Estimates, from a fitted model

Each compound, then its ML-estimated band gap [eV]
CdAg2SnS4: 1.82
Co2Te3As8: 0.56
Ba4KB3Se9: 2.62
In0.61Bi0.39SeI: 1.66
LaCl0.04OF0.96 (space group P4/nmm): 6.12
RbPb2Nb3S10: 1.21
Na2ZnGe1.3Ti0.7Se6: 1.82
BaTi(LaO3)2: 3.73